Values estimated by a neural network for possibly hypothetical materials (not first-principles results)

With ML-r2SCAN with HSE06's shift, we obtain for amorphous La59Y31Sr10 oxide (remark: a learned potential made the glass; this method failed a lab check) an estimated Tauc optical gap of 4.90 eV.

With ML-r2SCAN with HSE06's shift, we obtain for amorphous Si43Al40Sn17 oxide (remark: a learned potential made the glass; this method failed a lab check) an estimated Tauc optical gap of 4.41 eV.

Calculations on amorphous Si$_{26.7}$Zr$_{8.9}$B$_{1.5}$O$_{42.2}$N$_{20.8}$ with ML-r2SCAN with HSE06's shift (remark: a learned potential made the glass; this method failed a lab check) yield an estimated Tauc optical gap of 4.02 eV.

With ML-r2SCAN with HSE06's shift, we obtain for amorphous Y-Mg-O (cation ratio Y:Mg = 57:43) (remark: a learned potential made the glass; this method failed a lab check) an estimated Tauc optical gap of 4.98 eV.

Calculations on amorphous Te-Ni-Ge-In (21 at.% Ni, 18 at.% Ge and 10 at.% In, balance Te) with ML-r2SCAN with HSE06's shift (remark: a learned potential made the glass; this method failed a lab check) yield an estimated Tauc optical gap of 0.90 eV.

With ML-r2SCAN with HSE06's shift, we obtain for amorphous Si$_{28.4}$La$_{7.6}$O$_{55.7}$N$_{8.3}$ (remark: a learned potential made the glass; this method failed a lab check) an estimated Tauc optical gap of 5.71 eV.

With ML-r2SCAN with HSE06's shift, we obtain for amorphous Hf-Pb-Ti-O (cation ratio Hf:Pb:Ti = 54:41:5) (remark: a learned potential made the glass; this method failed a lab check) an estimated Tauc optical gap of 3.39 eV.

With ML-r2SCAN with HSE06's shift, we obtain for amorphous As24Ge30S25Se21 (remark: a learned potential made the glass; this method failed a lab check) an estimated Tauc optical gap of 1.30 eV.